Surrogate-model predictions

monoclinic HfO2 (P21/c), Ca on the Hf sublattice paired with a single P atom replacing O at nearest-neighbour distance by ML-predicted HSE06 (remark: shallow levels aren't counted) => ε(+1/-1) above the valence band maximum 2.96 eV